Estimated by a model fitted to DFT

The complex formed by Li substituting for Zr and N substituting for O in ordered Hf0.5Zr0.5O2 (#7) (long-range-ordered alloy) was studied in ML-estimated HSE06 (remark: shallow levels aren't counted), where its transition level above valence band (-2/-4) equals 2.83 eV.
Within ML-estimated r2SCAN, Vac_Co-mediated As_Co diffusion in cobalt disilicide (#225) (fluorite-type) is found to have a migration barrier of 2.86 eV.
Diffusion of interstitial P in silicon carbide (#186) (4H, q=+1) was studied in ML-HSE06, where its migration barrier equals 1.55 eV.
Within ML-HSE06, Pt on Ge's site next to Si on Ge's site in diamond-cubic Ge (Fd-3m) is found to have a binding energy (positive if they attract) (Fermi level at the conduction band's bottom) of -0.06 eV.
Within ML-estimated HSE06, the complex formed by Cu substituting for Ga and Zr substituting for Ga in gallium arsenide (remark: shallow levels aren't counted) is found to have a transition level above valence band (0/-1) of 0.23 eV.
Within ML-estimated HSE06, the complex formed by a N-on-O antisite and Co at an interstitial site in sinoite (disilicon dinitride oxide) is found to have a binding energy (positive if they attract) (Fermi level at mid-gap) of 1.5 eV.
Within estimated HSE06, the complex formed by O substituting for N and Be at an interstitial site in gallium nitride is found to have a binding energy (positive if they attract) (between neutral defects) of 0.04 eV.
The complex formed by Ta substituting for Hf and Ti substituting for Hf in monoclinic hafnium oxide (#14) was studied in ML-predicted HSE06, where its binding energy (positive if they attract) (Ta_Hf(-1) + Ti_Hf(-2) → Ta_Hf–Ti_Hf(-3)) equals -0.31 eV.